A fitted model's guesses for materials that may not exist (not simulated directly)

Bi₂Ni₃PtSr₈ (space group P6̄2m, #189)
functional: ML-r2SCAN+rVV10
cohesive energy: 3.4 eV/atom

Ru2CuZn9 (space group P4/mmm)
functional: ML-r²SCAN
lowest plasmon: 15 eV

AcAs (space group Fm3̄m, #225)
functional: ML-r²SCAN
absorption of a small sphere in water (400 to 700 nm): 10 μm²/μm³

BeCu₄S₈Sn₂Zn (space group C2, #5)
functional: ML-r²SCAN
vibrational free energy (100 K): 37 meV/atom